In₀.₆₂₅Ga₀.₃₇₅As₀.₁₈₇₅P₀.₈₁₂₅–In₀.₅₆₂₅Al₀.₄₃₇₅As₀.₆₈₇₅Sb₀.₃₁₂₅ heterointerface, coherently strained to (001)-oriented InAs
functional: ML-HSE06 + spin-orbit coupling
remark: this method failed a lab check
conduction band offset of In₀.₅₆₂₅Al₀.₄₃₇₅As₀.₆₈₇₅Sb₀.₃₁₂₅ with respect to In₀.₆₂₅Ga₀.₃₇₅As₀.₁₈₇₅P₀.₈₁₂₅: 0.28 eV

In₀.₉₃₇₅Al₀.₀₆₂₅As₀.₈₇₅Sb₀.₁₂₅–Cd₀.₃₇₅Mg₀.₆₂₅Se₀.₈₁₂₅Te₀.₁₈₇₅ heterointerface, coherently strained to (001)-oriented InP
functional: ML-HSE06 + spin-orbit coupling
remark: this method failed a lab check
conduction band offset of Cd₀.₃₇₅Mg₀.₆₂₅Se₀.₈₁₂₅Te₀.₁₈₇₅ with respect to In₀.₉₃₇₅Al₀.₀₆₂₅As₀.₈₇₅Sb₀.₁₂₅: 0.72 eV

CdTe₀.₃₇₅S₀.₆₂₅–Ga₀.₁₈₇₅In₀.₈₁₂₅As heterointerface, coherently strained to (110)-oriented AlSb
functional: ML-HSE06 + spin-orbit coupling
remark: this method failed a lab check
conduction band offset of In₀.₈₁₂₅Ga₀.₁₈₇₅As with respect to CdS₀.₆₂₅Te₀.₃₇₅: -0.58 eV

Si0.9375Ge0.0625/Zn0.125Cd0.875S on Si0.03125Ge0.84375Sn0.125(001)
functional: ML-HSE06 + spin-orbit coupling
remark: this method failed a lab check
conduction band offset of Zn₀.₁₂₅Cd₀.₈₇₅S with respect to Si₀.₉₃₇₅Ge₀.₀₆₂₅: 0.19 eV

Ga₀.₇₅In₀.₂₅N–Ga₀.₈₇₅Al₀.₁₂₅N heterointerface, coherently strained to (101̄0)-oriented In₀.₀₆₂₅Ga₀.₉₃₇₅N
functional: ML-HSE06 + spin-orbit coupling
remark: this method failed a lab check
conduction band offset of Al₀.₁₂₅Ga₀.₈₇₅N with respect to In₀.₂₅Ga₀.₇₅N: 0.68 eV

In0.8125Ga0.1875As/Al0.5625Ga0.4375As0.4375Sb0.5625 on GaSb(001)
functional: ML-HSE06 + spin-orbit coupling
remark: this method failed a lab check
conduction band offset of Al₀.₅₆₂₅Ga₀.₄₃₇₅As₀.₄₃₇₅Sb₀.₅₆₂₅ with respect to In₀.₈₁₂₅Ga₀.₁₈₇₅As: 1.06 eV

In0.25Ga0.75Sb/AlAs0.5Sb0.5 on In0.9375Al0.0625As(001)
functional: ML-HSE06 + spin-orbit coupling
remark: this method failed a lab check
conduction band offset of AlAs₀.₅Sb₀.₅ with respect to In₀.₂₅Ga₀.₇₅Sb: 0.17 eV

In0.5Ga0.5As/Zn0.625Cd0.375Se on ZnSe(001)
functional: ML-HSE06 + spin-orbit coupling
remark: this method failed a lab check
conduction band offset of Zn₀.₆₂₅Cd₀.₃₇₅Se with respect to In₀.₅Ga₀.₅As: 0.16 eV

GaSb₀.₇₅As₀.₂₅–GaSb₀.₉₃₇₅As₀.₀₆₂₅ heterointerface, coherently strained to (001)-oriented InAs
functional: ML-HSE06 + spin-orbit coupling
remark: this method failed a lab check
conduction band offset of GaAs₀.₀₆₂₅Sb₀.₉₃₇₅ with respect to GaAs₀.₂₅Sb₀.₇₅: 0.20 eV

GaN–In₀.₁₂₅Al₀.₆₂₅Ga₀.₂₅N heterointerface, coherently strained to (0001)-oriented AlN
functional: ML-HSE06 + spin-orbit coupling
remark: this method failed a lab check
conduction band offset of In₀.₁₂₅Al₀.₆₂₅Ga₀.₂₅N with respect to GaN: 0.25 eV

In₀.₂₅Al₀.₇₅As₀.₃₇₅P₀.₆₂₅–In₀.₆₈₇₅Al₀.₁₂₅Ga₀.₁₈₇₅As heterointerface, coherently strained to (001)-oriented GaAs
functional: ML-HSE06 + spin-orbit coupling
remark: this method failed a lab check
conduction band offset of In₀.₆₈₇₅Al₀.₁₂₅Ga₀.₁₈₇₅As with respect to In₀.₂₅Al₀.₇₅As₀.₃₇₅P₀.₆₂₅: -0.43 eV

In₀.₆₂₅Al₀.₃₇₅As₀.₆₂₅Sb₀.₃₇₅–Al₀.₃₇₅Ga₀.₆₂₅As₀.₈₁₂₅P₀.₁₈₇₅ heterointerface, coherently strained to (001)-oriented InAs₀.₆₈₇₅P₀.₃₁₂₅
functional: ML-HSE06 + spin-orbit coupling
remark: this method failed a lab check
conduction band offset of Al₀.₃₇₅Ga₀.₆₂₅As₀.₈₁₂₅P₀.₁₈₇₅ with respect to In₀.₆₂₅Al₀.₃₇₅As₀.₆₂₅Sb₀.₃₇₅: 0.02 eV

In0.1875Ga0.8125Sb/In0.4375Ga0.5625As0.0625Sb0.9375 on Al0.375Ga0.625Sb(001)
functional: ML-HSE06 + spin-orbit coupling
remark: this method failed a lab check
conduction band offset of In₀.₄₃₇₅Ga₀.₅₆₂₅As₀.₀₆₂₅Sb₀.₉₃₇₅ with respect to In₀.₁₈₇₅Ga₀.₈₁₂₅Sb: -0.09 eV

InP–In₀.₅₆₂₅Al₀.₄₃₇₅As₀.₈₇₅Sb₀.₁₂₅ heterointerface, coherently strained to (001)-oriented InP
functional: ML-HSE06 + spin-orbit coupling
remark: this method failed a lab check
conduction band offset of In₀.₅₆₂₅Al₀.₄₃₇₅As₀.₈₇₅Sb₀.₁₂₅ with respect to InP: 0.12 eV

Al₀.₅Ga₀.₅As₀.₇₅P₀.₂₅–GaSb₀.₂₅As₀.₇₅ heterointerface, coherently strained to (110)-oriented GaAs
functional: ML-HSE06 + spin-orbit coupling
remark: this method failed a lab check
conduction band offset of GaAs₀.₇₅Sb₀.₂₅ with respect to Al₀.₅Ga₀.₅As₀.₇₅P₀.₂₅: -0.21 eV

In0.875Ga0.125As/In0.3125Al0.375Ga0.3125Sb on In0.625Al0.375As(001)
functional: ML-HSE06 + spin-orbit coupling
remark: this method failed a lab check
conduction band offset of In₀.₃₁₂₅Al₀.₃₇₅Ga₀.₃₁₂₅Sb with respect to In₀.₈₇₅Ga₀.₁₂₅As: 1.08 eV

In0.125Al0.8125Ga0.0625As/InAs0.75P0.1875Sb0.0625 on GaAs0.5P0.5(110)
functional: ML-HSE06 + spin-orbit coupling
remark: this method failed a lab check
conduction band offset of InAs₀.₇₅P₀.₁₈₇₅Sb₀.₀₆₂₅ with respect to In₀.₁₂₅Al₀.₈₁₂₅Ga₀.₀₆₂₅As: -0.60 eV

Hg0.125Cd0.875S/In0.25Al0.75As on Zn0.125Cd0.875Se(001)
functional: ML-HSE06 + spin-orbit coupling
remark: this method failed a lab check
conduction band offset of In₀.₂₅Al₀.₇₅As with respect to Hg₀.₁₂₅Cd₀.₈₇₅S: 0.89 eV

In0.375Ga0.625P/In0.375Al0.625P on Al0.9375Ga0.0625Sb(001)
functional: ML-HSE06 + spin-orbit coupling
remark: this method failed a lab check
conduction band offset of In₀.₃₇₅Al₀.₆₂₅P with respect to In₀.₃₇₅Ga₀.₆₂₅P: 0.22 eV

Al0.0625Ga0.9375As/Zn0.8125Cd0.1875S0.3125Se0.6875 on GaAs(001)
functional: ML-HSE06 + spin-orbit coupling
remark: this method failed a lab check
conduction band offset of Zn₀.₈₁₂₅Cd₀.₁₈₇₅S₀.₃₁₂₅Se₀.₆₈₇₅ with respect to Al₀.₀₆₂₅Ga₀.₉₃₇₅As: -0.10 eV

GaP–Si₀.₃₇₅Ge₀.₅₆₂₅Sn₀.₀₆₂₅ heterointerface, coherently strained to (110)-oriented GaAs
functional: ML-HSE06 + spin-orbit coupling
remark: this method failed a lab check
conduction band offset of Si₀.₃₇₅Ge₀.₅₆₂₅Sn₀.₀₆₂₅ with respect to GaP: -0.17 eV

GaSb₀.₁₈₇₅As₀.₈₁₂₅–In₀.₅₆₂₅Al₀.₄₃₇₅As₀.₆₈₇₅P₀.₃₁₂₅ heterointerface, coherently strained to (001)-oriented GaAs
functional: ML-HSE06 + spin-orbit coupling
remark: this method failed a lab check
conduction band offset of In₀.₅₆₂₅Al₀.₄₃₇₅As₀.₆₈₇₅P₀.₃₁₂₅ with respect to GaAs₀.₈₁₂₅Sb₀.₁₈₇₅: 0.16 eV

In₀.₅Al₀.₁₂₅Ga₀.₃₇₅As₀.₆₈₇₅P₀.₃₁₂₅–Al₀.₈₇₅In₀.₁₂₅Sb heterointerface, coherently strained to (001)-oriented In₀.₁₂₅Al₀.₈₇₅Sb
functional: ML-HSE06 + spin-orbit coupling
remark: this method failed a lab check
conduction band offset of In₀.₁₂₅Al₀.₈₇₅Sb with respect to In₀.₅Al₀.₁₂₅Ga₀.₃₇₅As₀.₆₈₇₅P₀.₃₁₂₅: 1.24 eV

AlSb₀.₈₇₅As₀.₁₂₅–Hg₀.₆₂₅Mg₀.₃₇₅Se₀.₇₅Te₀.₂₅ heterointerface, coherently strained to (001)-oriented In₀.₁₈₇₅Ga₀.₈₁₂₅Sb
functional: ML-HSE06 + spin-orbit coupling
remark: this method failed a lab check
conduction band offset of Hg₀.₆₂₅Mg₀.₃₇₅Se₀.₇₅Te₀.₂₅ with respect to AlAs₀.₁₂₅Sb₀.₈₇₅: -1.24 eV

Al₀.₉₃₇₅In₀.₀₆₂₅P–Ga₀.₇₅Al₀.₂₅As heterointerface, coherently strained to (001)-oriented In₀.₁₂₅Ga₀.₈₇₅As
functional: ML-HSE06 + spin-orbit coupling
remark: this method failed a lab check
conduction band offset of Al₀.₂₅Ga₀.₇₅As with respect to In₀.₀₆₂₅Al₀.₉₃₇₅P: 0.39 eV

In0.1875Al0.1875Ga0.625N/Al0.0625Ga0.9375N on GaN(0001)
functional: ML-HSE06 + spin-orbit coupling
remark: this method failed a lab check
conduction band offset of Al₀.₀₆₂₅Ga₀.₉₃₇₅N with respect to In₀.₁₈₇₅Al₀.₁₈₇₅Ga₀.₆₂₅N: 0.37 eV

In0.8125Al0.1875As/AlAs0.9375Sb0.0625 on InP(001)
functional: ML-HSE06 + spin-orbit coupling
remark: this method failed a lab check
conduction band offset of AlAs₀.₉₃₇₅Sb₀.₀₆₂₅ with respect to In₀.₈₁₂₅Al₀.₁₈₇₅As: 0.54 eV

Ga₀.₀₆₂₅In₀.₉₃₇₅As–Al₀.₀₆₂₅Ga₀.₉₃₇₅As₀.₅₆₂₅Sb₀.₄₃₇₅ heterointerface, coherently strained to (001)-oriented In₀.₀₁₂₅Al₀.₉₈₇₅As
functional: ML-HSE06 + spin-orbit coupling
remark: this method failed a lab check
conduction band offset of Al₀.₀₆₂₅Ga₀.₉₃₇₅As₀.₅₆₂₅Sb₀.₄₃₇₅ with respect to In₀.₉₃₇₅Ga₀.₀₆₂₅As: 0.78 eV

Mg₀.₉₃₇₅Hg₀.₀₆₂₅S–Ge₀.₅Si₀.₅ heterointerface, coherently strained to (001)-oriented Ge
functional: ML-HSE06 + spin-orbit coupling
remark: this method failed a lab check
conduction band offset of Si₀.₅Ge₀.₅ with respect to Hg₀.₀₆₂₅Mg₀.₉₃₇₅S: -0.28 eV

CdSe–GaSb₀.₉₃₇₅As₀.₀₆₂₅ heterointerface, coherently strained to (001)-oriented CdS₀.₇₅Se₀.₂₅
functional: ML-HSE06 + spin-orbit coupling
remark: this method failed a lab check
conduction band offset of GaAs₀.₀₆₂₅Sb₀.₉₃₇₅ with respect to CdSe: 0.80 eV

Ge₀.₇₈₁₂₅Si₀.₂₁₈₇₅–Ge₀.₃₄₃₇₅Si₀.₆₅₆₂₅ heterointerface, coherently strained to (001)-oriented GaAs
functional: ML-HSE06 + spin-orbit coupling
remark: this method failed a lab check
conduction band offset of Si₀.₆₅₆₂₅Ge₀.₃₄₃₇₅ with respect to Si₀.₂₁₈₇₅Ge₀.₇₈₁₂₅: -0.42 eV

AlAs0.875P0.125/GaAs0.875P0.125 on AlAs0.875Sb0.125(001)
functional: ML-HSE06 + spin-orbit coupling
remark: this method failed a lab check
conduction band offset of GaAs₀.₈₇₅P₀.₁₂₅ with respect to AlAs₀.₈₇₅P₀.₁₂₅: -0.06 eV